Formula & Space group & Case & Method & Surface energy σ [J/m²] \\
\hline
(10-11)-oriented rhombohedral Cs$_4$NiBr$_6$ surface & R-3c & - & ML-r2SCAN+U+rVV10 & 0.26 \\
(210)-oriented monoclinic La$_6$Y$_{18}$Ga$_8$Se$_3$N surface & Pm & - & ML-r2SCAN+rVV10 & 1.20 \\
Cu5Si3 & P-3m1 & (0001) surface & ML-PBEsol & 0.89 \\
(112)-oriented tetragonal Ba$_2$AgAl$_7$ surface & P-4m2 & - & ML-r2SCAN & 0.85 \\
(010)-oriented monoclinic Li$_2$SiS$_3$ surface & Cc & - & ML-r2SCAN & 0.46 \\
(33-1)-oriented monoclinic NaSiBO$_4$ surface & Cc & - & ML-r2SCAN+rVV10 & 1.26 \\
(001)-oriented tetragonal Sr$_2$CuAl$_7$ surface & P-4m2 & - & ML-r2SCAN & 1.06 \\
(010)-oriented orthorhombic Mg$_{14}$NiCu surface & Amm2 & - & ML-r2SCAN & 0.77 \\
SrCo4O8 & R-3m & (0001) surface & ML-r2SCAN & 0.88 \\
(221)-oriented orthorhombic Na$_2$CuO$_2$ surface & Cmc2$_1$ & - & ML-r2SCAN & 0.66 \\
(21-31)-oriented hexagonal ScCr$_2$W$_2$B$_4$C$_3$ surface & P-6m2 & - & ML-r2SCAN & 3.08 \\
(0001)-oriented trigonal Nd$_3$Np$_3$Cu$_3$Ni$_3$Sb$_8$ surface & P-3m1 & - & ML-RPBE & 0.59 \\
(001)-oriented tetragonal AcFe$_2$Al$_9$ surface & I4$_1$/amd & - & ML-r2SCAN & 1.26 \\
(001)-oriented tetragonal LaYTi surface & P4/nmm & - & ML-r2SCAN & 0.67 \\
(10-10)-oriented trigonal Fr$_3$Zr$_8$Sc$_7$Ge$_3$Te$_{16}$ surface & P31m & - & ML-PBEsol & 0.58 \\
(0001)-oriented hexagonal Sr$_2$CuSiH surface & P6$_3$/mmc & - & ML-r2SCAN+rVV10 & 0.68 \\
(001)-oriented monoclinic Ba$_3$Zr$_2$Sb$_4$ surface & C2/m & - & ML-r2SCAN+rVV10 & 0.54 \\
(0001)-oriented trigonal Ba$_2$H$_3$I surface & P-3m1 & - & ML-r2SCAN & 0.34 \\
(0001)-oriented hexagonal SrInHo$_3$Si$_3$O$_{13}$ surface & P6$_3$ & - & ML-r2SCAN & 1.32 \\
(11-22)-oriented hexagonal GaSiSb surface & P6$_3$mc & - & ML-r2SCAN+rVV10 & 0.90 \\
(112)-oriented tetragonal TaNiB$_2$ surface & I4$_1$/amd & - & ML-r2SCAN & 2.66 \\
(118)-oriented tetragonal CsRb$_2$TlF$_4$ surface & P4/mmm & - & ML-r2SCAN+rVV10 & 0.29 \\
(110)-oriented orthorhombic Na$_2$NiF$_4$ surface & Pbam & - & ML-r2SCAN & 0.57 \\
(11-1)-oriented monoclinic La$_2$Pd$_2$In surface & C2/c & - & ML-r2SCAN & 0.97 \\